Estimates, from a fitted model

# ML-estimated volume per atom [Å³]; ML-estimated Young's modulus [GPa]; ML-estimated Debye temperature [K]
Mo2S4Sb: 19.93 84 280
H3MoNbS7: 20.1 24.9 220
PrRu2C2: 13.95 205 370
Ge3Mg3MnO10: 11.64 145 540
Er4Ga12Ru: 18.15 139 320
KNaS3Zr: 24.4 47.1 270
FeMnO10Si4: 12.65 107 520
Cd3H8O6C14N10 (No. 2): 11.72 24.4 260